Estimates, from a fitted model

# ML-estimated band gap [eV]; ML-estimated highest zone-centre phonon frequency [meV]; ML-estimated linear thermal expansion coefficient [ppm/K]; ML-estimated thermal conductivity [W/(cm K)]
Li8N2Se0.2S0.8 2.81 85.3 22.6 0.0280
TbY2Cu2Te4O18 2.69 102 7.6 0.0298
Sc0.8Y0.2PdSb 0.20 28.4 11.7 0.0349
Ga2FeS3.5O0.5 1.83 68.3 8.7 0.0279
H8C16S12Br7 2.07 347 28.4 0.0224
AgSn0.2Sb0.8Se2 0.79 24.7 20.4 0.00366
Ce3WO7 1.96 92.7 9.8 0.0191
BaBiBrO2 3.48 65.8 18.1 0.0114
As2S0.08Se2.92 [P21/c] 1.91 36.9 23.8 0.0118
BiSb0.99Ta0.01O4 [C2/c] 3.16 98.2 8.0 0.0369
La2Mn2Te2O3 1.39 55.6 13.6 0.0223
Ni2GeS4 1.07 50.1 13.4 0.0322
Ca6Si2NF 0.86 53.1 14.7 0.0152
Zn0.8Mn0.2SiN2 3.93 120 3.8 0.105
Tb4SbGa0.96S9In0.04 [Aea2] 2.30 48.8 11.6 0.0081
ZnAsSiP 1.94 58.7 6.1 0.117
P3N4.6O0.4 [C2/c] 4.88 176 5.1 0.178
Cd2AuBr7 2.34 31.1 25.5 0.0054
Fe4CoSe8 [F-43m] 0.42 33.7 17.9 0.0226
Rb2Ti0.97V0.03Cu2S4 2.10 52.4 21.0 0.0125
Ca10B3Br3O13 5.79 164 11.9 0.0273
Na0.05K0.95Nb3Te2O12 3.53 118 10.4 0.0141
Ba2Ge0.92Si0.08 0.55 21.1 18.5 0.0054
Ag2Al2GeSe6 2.25 48.7 8.8 0.0050